ML-r²SCAN+rVV10 predicts that a P$\bar{3}$m1 tantalum hemicarbide (0001)/P6$_{3}$mc aluminum nitride (10$\bar{1}$0) junction (remark: this method failed a lab check) has a work of separation per unit area of 3.2 J/m². an ML model of a dielectric-dependent hybrid + SOC gives the SrTi$_{0.25}$Hf$_{0.75}$O$_{3}$/BaSn$_{0.5}$Zr$_{0.5}$O$_{3}$ interface on a (001) BaSnO$_{3}$ substrate (remark: this method failed a lab check) an electron barrier from SrHf$_{0.75}$Ti$_{0.25}$O$_{3}$ into BaZr$_{0.5}$Sn$_{0.5}$O$_{3}$ of 1.6 eV.